Output of a DFT surrogate for known or invented materials.

We ran ML-r2SCAN+rVV10 with HSE06 band edges on SrPd2(100) on a ThCl4(001) substrate, fit 2 (remark: this method failed a lab check) and found that its electron barrier is 0.6 eV.
When Sc2Te3(001) on top of InGaP2(112) [zincblende (110)] is calculated with ML-r2SCAN+rVV10 (remark: this method failed a lab check), the work of separation is 0.9 J/m².
When rhombohedral Co8 Pd1 Y3 (space group R3m) is calculated with ML-r²SCAN, the plasma frequency is 2.7 eV.
We ran ML-r2SCAN+rVV10 on PrMg2(110) on top of Ta2Si(112) (remark: this method failed a lab check) and found that its work of separation is 2.8 J/m².